crystal & symmetry & theory & static dielectric constant \\
\hline
thallium bismuth fluoride (TlBiF$_6$) & C2 & ML-r²SCAN & 16 \\